Surrogate-model predictions

compound  symmetry  case  functional  result
zinc-blende GaSb  F-43m  interstitial H next to interstitial vanadium (V, which isn't a vacancy)  ML-predicted hybrid DFT (HSE06)  pairing energy (positive means attraction) for H_i^{+1} + vanadium_i^{+1} ⇌ (H_i–vanadium_i)^{+2} 0.16 eV
HfO2  Pca21  N substituting for O paired with a missing Hf atom  ML-HSE06  pair binding energy for a Fermi level at the host's own trapped hole's level 4.01 eV
beta-Ga2O3  C2/m  substitutional Sn on the Ga sublattice paired with a Ni atom at an interstitial site  surrogate HSE06  binding energy for all-neutral constituents 0.08 eV
crystalline InGaZnO4, with Ga and Zn ordered in rows  -  Hf_Zn-In_Ga complex  ML-predicted HSE06  binding energy (positive if they attract) (Hf_Zn(+2) + In_Ga(0) → Hf_Zn–In_Ga(+2)) 0.03 eV
zinc-blende GaAs  -  S substituting for As and substitutional C on the Ga site side by side  ML-HSE06  binding energy (attraction positive) for C_Ga(+1) + S_As(+1) → C_Ga–S_As(+2) -0.36 eV
wurtzite AlN  -  interstitial iron beside substitutional lithium on the aluminum sublattice  surrogate HSE06  equilibrium binding energy at mid-gap 1.99 eV
cuprite Cu2O  -  Hf on Cu's site next to Si on O's site  estimated HSE06  association energy for Hf_Cu(0) + Si_O(0) → Hf_Cu–Si_O(0) 0.32 eV
zinc-blende ZnSe  -  interstitial H as a nearest neighbour of the Te-on-Se substitution  ML-predicted HSE06  binding energy (positive if they attract) (between neutral defects) 0.08 eV
Hf0.5Zr0.5O2 in hafnia's polar orthorhombic form, with Hf and Zr in alternate (001) planes  -  one Sb atom in place of a host Zr atom as a nearest neighbour of substitutional Ta on the Hf site  estimated HSE06  complex binding energy for total charge +2 0.02 eV
ZB InP  -  nearest-neighbour pair of the As-on-In substitution and Ti occupying one In site  ML-HSE06  energy lowering upon pairing, As_In(0) + Ti_In(+1) → As_In–Ti_In(+1) 0.22 eV
bixbyite Y2O3  -  first-neighbour pair formed by a vacancy left by a missing Y atom and an extra Cl atom between lattice sites  surrogate HSE06  energy lowering upon pairing, v_Y(-3) + Cl_i(+1) → v_Y–Cl_i(-2) 2.68 eV
quartz-type GeO2  -  complex of a Sc atom occupying a Ge site and interstitial Li  estimated HSE06  energy lowering upon pairing, Sc_Ge(-1) + Li_i(+1) → Sc_Ge–Li_i(0) 1.12 eV
HfSiO4  I41/amd  Cd_Hf-Zn_Si pair  ML-predicted HSE06  binding energy for Cd_Hf(0) + Zn_Si(+1) → Cd_Hf–Zn_Si(+1) 0.64 eV
zinc-blende BAs  -  F on As's site next to interstitial C  ML-HSE06  energy gain upon F_As(-1) + C_i(0) → F_As–C_i(-1) 2.39 eV
zinc-blende GaP  F-43m  vacancy of P next to interstitial vanadium (V, which isn't a vacancy)  ML-predicted DFT-HSE06  association energy for Vac$_{P}$′′ + vanadium$_{i}^{×}$ ⇌ (Vac$_{P}$–vanadium$_{i}$)′′ (positive = bound) 2.48 eV
zircon, ZrSiO4  -  In_Si-Y_Si pair  ML-predicted HSE06  complex binding energy for total charge +1 0.37 eV
rhombohedral LaAlO3  -  Nb replacing an Al atom paired with a V_Al vacancy  surrogate HSE06  neutral complex dissociation energy 6.79 eV
germanium  -  Al in place of one Ge atom paired with a Co_i interstitial  ML-predicted HSE06  binding energy evaluated at the conduction band's bottom 0.5 eV
silicon  -  P on the Si sublattice and one Co atom in an interstitial position side by side  surrogate HSE06  binding energy (positive if they attract) (between neutral defects) 0.24 eV
anatase TiO2  -  As_O-Sc_Ti pair  ML-HSE06  pair binding energy for a Fermi level at the conduction band's bottom -0.16 eV
wurtzite ZnO  -  first-neighbour pair formed by the H_i defect and the P-on-Zn substitution  ML-predicted HSE06  reaction energy gain for P_Zn(+1) + H_i(+1) + 2 e⁻ → P_Zn–H_i(0) 0.23 eV
diamond (C)  -  nearest-neighbour pair of a single Fe interstitial and the Ga-on-C substitution  ML-estimated HSE06  binding energy of the neutral pair 4.51 eV
beta-Si3N4  P63/m  Sn on Si's site next to interstitial vanadium (V, which isn't a vacancy)  ML-predicted HSE06 hybrid DFT  complex binding energy (energy released on pairing) for Sn_Si²⁻ + vanadium_i⁺ → (Sn_Si–vanadium_i)⁻ 2.49 eV
alpha-Al2O3  R-3c  nearest-neighbor pair of a N atom occupying an O site and Fe replacing an Al atom  ML-predicted HSE06  binding energy (positive if they attract) (Fe_Al(0) + N_O(+1) → Fe_Al–N_O(+1)) 0.77 eV